crystal & symmetry & system & method & migration energy [eV] \\
\hline
CaGa$_{4}$O$_{7}$ & No. 31 & oxygen vacancy migration, ion charge: -2, path: the easiest & ML-r2SCAN on a learned potential's paths & 0.7 \\
CaAl$_{2}$O$_{4}$ & No. 62 & calcium vacancy migration, ion charge: 2, path: the easiest & ML-HSE06 on a learned potential's paths & 1.0 \\
InAsTe$_{3}$ & No. 160 & migration of the tellurium interstitial, path: the easiest & ML-r2SCAN+rVV10 on a learned potential's paths & 0.3 \\
ZrO2 & P21/c & O migration by the vacancy mechanism, charge: -2, path: the easiest & ML-r2SCAN on a learned potential's paths & 0.8 \\
BaMn$_{2}$O(SbO$_{4}$)$_{2}$ & No. 5 & barium vacancy migration, ion charge: 2, path: the easiest & ML-HSE06 on a learned potential's paths & 2.4 \\
Ba6Al2O & Fm-3m & O migration by the interstitial mechanism, path: the easiest & ML-r2SCAN on a learned potential's paths & 0.9 \\
Ca$_{2}$La$_{2}$TaNbV$_{2}$O$_{12}$ & No. 7 & vanadium vacancy migration, ion charge: 2, path: the easiest & ML-r2SCAN+U on a learned potential's paths & 2.2 \\
Tl$_{2}$Cd$_{5}$Te$_{8}$ & No. 119 & cadmium vacancy migration, ion charge: 1, path: the easiest & ML-HSE06 on a learned potential's paths & 1.0 \\
BaZrPt$_{3}$O$_{9}$ & No. 188 & migration of the barium interstitial, ion charge: 2, path: the easiest & ML-HSE06 on a learned potential's paths & 2.0 \\
Ag5Sb2 & R-3m & Sb migration by the vacancy mechanism, path: the easiest & ML-r2SCAN+rVV10 on a learned potential's paths & 0.6 \\
CaTh(PO$_{4}$)$_{2}$ & No. 14 & thorium vacancy migration, ion charge: 2, path: the easiest & ML-r2SCAN on a learned potential's paths & 3.1 \\
Zr$_{3}$MgH & No. 63 & migration of the zirconium interstitial, path: the easiest & ML-r2SCAN on a learned potential's paths & 0.5 \\
GdYH$_{2}$O$_{2}$ & No. 122 & migration of the oxygen interstitial, ion charge: -2, path: the easiest & ML-r2SCAN on a learned potential's paths & 0.9 \\
SrTa$_{4}$O$_{11}$ & No. 182 & migration of the strontium interstitial, ion charge: 2, path: the easiest & ML-r2SCAN on a learned potential's paths & 2.1 \\
NaLaSn2(P2S6)2 & P1 & P migration by the vacancy mechanism, charge: 2, path: the easiest & ML-HSE06 on a learned potential's paths & 1.1 \\
SnSe & No. 62 & selenium vacancy migration, ion charge: -2, path: the easiest & ML-r2SCAN+rVV10 on a learned potential's paths & 0.6 \\
Ta$_{3}$Ti$_{3}$Bi$_{2}$S$_{21}$ & No. 122 & migration of the bismuth interstitial, ion charge: 3, path: the easiest & ML-HSE06 on a learned potential's paths & 0.7 \\
Ba$_{2}$SnO$_{4}$ & No. 55 & barium vacancy migration, ion charge: 2, path: the easiest & ML-r2SCAN on a learned potential's paths & 0.6 \\
BaZnO$_{2}$ & No. 63 & barium vacancy migration, ion charge: 2, path: the easiest & ML-HSE06 on a learned potential's paths & 1.6 \\
Fe$_{2}$Pd$_{8}$Ag & No. 12 & iron vacancy migration, path: the easiest & ML-r2SCAN on a learned potential's paths & 1.1 \\
ZnCoO4 & P2/c & O migration by the vacancy mechanism, charge: -2, path: the easiest & ML-r2SCAN on a learned potential's paths & 1.0 \\
Ca2TiO4 & P21/c & Ca migration by the vacancy mechanism, charge: 2, path: the easiest & ML-HSE06 on a learned potential's paths & 1.2 \\
NiRh$_{2}$Se$_{4}$ & No. 227 & migration of the selenium interstitial, path: the easiest & ML-r2SCAN on a learned potential's paths & 0.4 \\
Mn$_{6}$P$_{2}$Te$_{3}$ & No. 67 & phosphorus vacancy migration, ion charge: 2, path: the easiest & ML-HSE06 on a learned potential's paths & 1.4 \\
Ba$_{4}$GeAs$_{4}$ & No. 218 & germanium vacancy migration, ion charge: 3, path: the easiest & ML-HSE06 on a learned potential's paths & 1.7 \\
ZnSnPt$_{5}$ & No. 191 & migration of the platinum interstitial, path: the easiest & ML-r2SCAN on a learned potential's paths & 1.0 \\
EuGe4Se5 & Immm & Eu migration by the vacancy mechanism, charge: 2, path: the easiest & ML-r2SCAN+rVV10 on a learned potential's paths & 1.6 \\
PdAlGe & No. 129 & palladium vacancy migration, path: the easiest & ML-r2SCAN on a learned potential's paths & 1.5 \\
K$_{3}$TlPa$_{2}$Te$_{6}$ & No. 12 & protactinium vacancy migration, ion charge: 2, path: the easiest & ML-r2SCAN+rVV10 on a learned potential's paths & 1.9 \\
ordered InAs$_{0.9375}$P$_{0.0625}$ & No. 217 & migration of the arsenic interstitial, ion charge: 3, path: the easiest & ML-HSE06 on a learned potential's paths & 0.6 \\
orthorhombic BiAgBaS3 & Cmcm, orthorhombic & silver diffusion via vacancies, ion charge: 1, path: the easiest & ML-r2SCAN on a learned potential's paths & 1.0 \\